Surrogate-model predictions

monoclinic HfO2, Mn in place of one Hf atom beside Lu substituting for Hf | ML-HSE06 | binding energy of the +2 complex 0.33 eV
wurtzite GaN in P63mc, single N interstitial with a single Sn atom replacing Ga as its nearest neighbour | estimated HSE06 | binding energy of the pair in charge state 0 0.68 eV
zinc-blende GaP, extra, interstitial Cu atom beside C on the Ga site | ML-predicted HSE06 | binding energy with the Fermi level at mid-gap 0.52 eV
zinc-blende ZnS in F-43m, complex of Ti at a site normally held by Zn and the Zn vacancy at nearest-neighbour separation | ML-predicted HSE06 | charge-neutral pair binding energy 3.55 eV
CuAu-I ordered InGaAs2 in P-4m2, F_As substitution next to Sr replacing a Ga atom, an ordered alloy | ML-HSE06 | E_B (neutral) 2.2 eV
4H-SiC, Cl at a site normally held by C and the Na interstitial on neighbouring sites | estimated HSE06 | reaction energy gain for Cl_C(+3) + Na_i(+1) → Cl_C–Na_i(+4) -1.29 eV
cubic Sc2O3 in Ia-3, one As atom in place of a host Sc atom in the first coordination shell of N occupying one O site | surrogate HSE06 | energy gain upon As_Sc(-2) + N_O(-1) → As_Sc–N_O(-3) 0.1 eV
cubic Y2O3 in Ia-3, Li_Y substitutional defect immediately neighbouring one Na atom in an interstitial position | surrogate HSE06 | neutral binding energy 5.35 eV
zinc-blende SiGe in F-43m, tin replacing a germanium atom paired with a cobalt interstitial, an ordered alloy | ML-estimated HSE06 | binding energy (positive if they attract) (Sn_Ge(0) + Co_i(0) → Sn_Ge–Co_i(0)) 0.04 eV
sapphire (Al2O3), K on Al's site next to interstitial O | surrogate HSE06 | charge-conserving binding energy for K_Al(0) + O_i(0) → K_Al–O_i(0) 1.89 eV
zinc-blende BAs, Mn_B substitutional defect next to an interstitial Na atom | ML-HSE06 | binding energy evaluated at the valence band's top 0.37 eV
InGaZnO4 in P2/m, B on Ga's site next to Na on Zn's site, an ordered alloy | estimated HSE06 | defect-pair binding energy for B_Ga(0) + Na_Zn(-1) → B_Ga–Na_Zn(-1) 0.32 eV
wurtzite ZnO, nearest-neighbor pair of a beryllium atom at an interstitial site and an Ag_Zn substitution | ML-predicted HSE06 | pair binding energy for a Fermi level at mid-gap 1.71 eV
quartz-type GeO2, nearest-neighbor pair of iodine at an oxygen site and substitutional hafnium on the germanium sublattice | estimated HSE06 | stabilization energy of the pair in Hf_Ge(+1) + I_O(+2) → Hf_Ge–I_O(+3) 1.05 eV
cubic diamond (C), Cr_i-Mn_i complex | ML-predicted HSE06 | energy gain upon Cr_i(-1) + Mn_i(0) → Cr_i–Mn_i(-1) 3.27 eV
monoclinic Ga2O3, nearest-neighbour pair of C on the O sublattice and Ge substituting for Ga | surrogate HSE06 | equilibrium binding energy at mid-gap -0.49 eV
wurtzite AlN in P63mc, Ca_Al substitutional defect next to the Fe-on-Al substitution | surrogate HSE06 | binding energy (Fermi level at the valence band's top) 0.03 eV
rutile (TiO2), interstitial Ni beside Be substituting for Ti | surrogate HSE06 | energy lowering upon pairing, Be_Ti(-2) + Ni_i(+2) → Be_Ti–Ni_i(0) 0.86 eV
Hf0.5Zr0.5O2 in hafnia's polar orthorhombic form, with Hf and Zr in alternate (001) planes, P_Hf-O_i pair | ML-HSE06 | binding energy of the +2 complex 0.69 eV
monoclinic ZrO2 in P21/c, nearest-neighbour configuration of one Mo atom in place of a host Zr atom and Na substituting for Zr | ML-HSE06 | defect-pair binding energy for Mo_Zr(-1) + Na_Zr(-3) → Mo_Zr–Na_Zr(-4) -0.46 eV
quartz (SiO2) in P3221, nearest-neighbour pair of an extra Cu atom between lattice sites and an interstitial Be atom | ML-HSE06 | binding energy for Be_i(0) + Cu_i(-1) → Be_i–Cu_i(-1) 0.76 eV
2H-WS2, Se at a S site beside B substituting for W | ML-HSE06 | reaction energy gain for B_W(-2) + Se_S(0) → B_W–Se_S(-2) 0.09 eV
h-BN, substitutional As on the B sublattice next to Sb replacing a B atom | ML-estimated HSE06 | fixed-charge binding energy for As_B(0) + Sb_B(-2) → As_B–Sb_B(-2) 0.98 eV
zinc-blende GaAs in F-43m, Cl_As substitution next to an extra, interstitial Co atom | ML-predicted HSE06 | Fermi-level-dependent binding energy at the conduction band's bottom 0.41 eV